Learned estimates of DFT results for real and hypothetical materials (not calculations):

Within an ML model of a learned potential, amorphous Ga44In3Se53 is found to have a density of 4.59 g/cm³.
Within an ML model of a learned potential, amorphous Ga24Sb14Se62 is found to have a density of 4.85 g/cm³.